Crystal	Symmetry	System	Functional	Remark	Result
K₃Ba₂TaN₄	C2/c, No. 15	-	ML-DFT-r2SCAN	-	enthalpy of formation -0.77 eV/atom
ZnCo2F6	P42/mnm	(001) surface, from the bulk band edges	ML-r2SCAN+U	-	IP 6.43 eV
Ra3Sc4O9	R-3m	(02-27) surface, from the bulk band edges	ML-DFT-HSE06	-	IP 4.68 eV
ReO₃/diamond(111)	-	-	ML-r2SCAN with HSE06 band edges	this method failed a lab check	Schottky barrier Φ_n 4.01 eV
Si–AlAsSb (Sb fraction 0.125) heterointerface on a (001) Si₀.₄₃₇₅Ge₀.₅₆₂₅ substrate	-	-	ML-HSE06 + spin-orbit coupling	this method failed a lab check	CBO (AlAs₀.₈₇₅Sb₀.₁₂₅ relative to Si) 0.47 eV
TcCl2F2	Immm	-	ML-r2SCAN+rVV10	-	effective hole mass 2.97 m_0
P63/mmc CuAlO2(10-10) on I-42d CuInSe2(110)	-	-	ML-r2SCAN+rVV10 with HSE06 band edges	-	VBO (CuAlO₂ relative to CuInSe₂) -1.10 eV
Mg₂(BO₃)Cl	Pnma, No. 62	-	ML-DFT-r2SCAN	-	effective hole mass 4.1 m_0